# Approximate values from a learned model for real and hypothetical materials (not calculations)

Crystal & Functional & Remark & n-type Schottky barrier height [eV] \\
\hline
1L PtTe$_2$ supported on Pt(100) & ML-r2SCAN+rVV10 with HSE06 band edges & this method failed a lab check & 1.0 \\
monolayer GeS on Pt(100) & ML-r2SCAN+rVV10 with HSE06 band edges & this method failed a lab check & 1.0 \\
1L WSSe (S side down) supported on Al(100) & ML-r2SCAN+rVV10 with HSE06 band edges & this method failed a lab check & 0.5 \\
1L h-BN supported on Nb$_2$CS$_2$ & ML-r2SCAN+rVV10 with HSE06 band edges & this method failed a lab check & 4.0 \\
1L SnSe$_2$ supported on TaN(100) & ML-r2SCAN+rVV10 with HSE06 band edges & this method failed a lab check & 0.1 \\
monolayer PtTe2 on Ni(100) & ML-r2SCAN+rVV10 with HSE06 band edges & this method failed a lab check & 1.0 \\
1L MoSe$_2$ supported on AuIn$_2$(111) & ML-r2SCAN+rVV10 with HSE06 band edges & this method failed a lab check & 0.6 \\
1L SnS supported on Pb(110) & ML-r2SCAN+rVV10 with HSE06 band edges & this method failed a lab check & 0.8 \\
monolayer Sb2Te3 on TaSe2 & ML-r2SCAN+rVV10 with HSE06 band edges & this method failed a lab check & 0.6 \\
1L GaS supported on ZrC(100) & ML-r2SCAN+rVV10 with HSE06 band edges & this method failed a lab check & 0.4 \\
1L Sb$_2$Te$_3$ supported on ZrN(100) & ML-r2SCAN+rVV10 with HSE06 band edges & this method failed a lab check & -0.4 \\
1L Bi$_2$Te$_3$ supported on Ru(0001) & ML-r2SCAN+rVV10 with HSE06 band edges & this method failed a lab check & -0.7 \\
1L MoSSe (S side down) supported on Ir(100) & ML-r2SCAN+rVV10 with HSE06 band edges & this method failed a lab check & 0.8 \\
1L ZrS$_2$ supported on Hf(10$\bar{1}$0) & ML-r2SCAN+rVV10 with HSE06 band edges & this method failed a lab check & 0.6 \\
1L MoSSe (S side down) supported on TaN(100) & ML-r2SCAN+rVV10 with HSE06 band edges & this method failed a lab check & 0.4 \\
monolayer HfS2 on Sc(10-10) & ML-r2SCAN+rVV10 with HSE06 band edges & this method failed a lab check & 0.5 \\
1L Sb$_2$Te$_3$ supported on Sc(0001) & ML-r2SCAN+rVV10 with HSE06 band edges & this method failed a lab check & -0.2 \\
1L ZrNCl supported on Ti$_2$CCl$_2$ & ML-r2SCAN+rVV10 with HSE06 band edges & this method failed a lab check & 0.3 \\
1L SnS$_2$ supported on Pb(100) & ML-r2SCAN+rVV10 with HSE06 band edges & this method failed a lab check & 0.2 \\
monolayer h-BN on ZrTe2 & ML-r2SCAN+rVV10 with HSE06 band edges & this method failed a lab check & 3.9 \\
monolayer GaTe on Nb(110) & ML-r2SCAN+rVV10 with HSE06 band edges & this method failed a lab check & 0.6 \\
1L WSi$_2$N$_4$ supported on IrTe$_2$ & ML-r2SCAN+rVV10 with HSE06 band edges & this method failed a lab check & 2.0 \\
1L ZrNCl supported on Cu(110) & ML-r2SCAN+rVV10 with HSE06 band edges & this method failed a lab check & 0.1 \\
1L PdS$_2$ supported on Cu(100) & ML-r2SCAN+rVV10 with HSE06 band edges & this method failed a lab check & 0.6 \\
1L BiOI supported on TaC(100) & ML-r2SCAN+rVV10 with HSE06 band edges & this method failed a lab check & -0.6 \\
1L h-BN supported on Pt(100) & ML-r2SCAN+rVV10 with HSE06 band edges & this method failed a lab check & 3.9 \\
1L α-In$_2$Se$_3$ (octahedral In down) supported on CoSi$_2$(111) & ML-r2SCAN+rVV10 with HSE06 band edges & this method failed a lab check & -0.4 \\
monolayer MoTe2 on VSe2 & ML-r2SCAN+rVV10 with HSE06 band edges & this method failed a lab check & 1.2 \\
monolayer MoSSe (Se side down) on TiTe2 & ML-r2SCAN+rVV10 with HSE06 band edges & this method failed a lab check & 1.3 \\
1L GeSe supported on Au(100) & ML-r2SCAN+rVV10 with HSE06 band edges & this method failed a lab check & 1.0 \\
1L SnSe supported on W(111) & ML-r2SCAN+rVV10 with HSE06 band edges & this method failed a lab check & 0.7 \\
1L WS$_2$ supported on AuIn$_2$(111) & ML-r2SCAN+rVV10 with HSE06 band edges & this method failed a lab check & 0.6 \\